Rough figures, taken from calculations and perturbed at random

compound & symmetry & system & method & result \\
\hline
monoclinic HfO2 & - & nearest-neighbor pair of scandium replacing a hafnium atom and scandium on the hafnium site & approximate HSE06 & binding energy (positive if they attract) (between neutral defects) 1.47 eV \\
α-Al2O3 & R-3c & single F atom replacing O adjacent to Mg on the Al sublattice & approximate HSE06 & binding energy (positive if they attract) (Fermi level at the valence band's top) 0.38 eV \\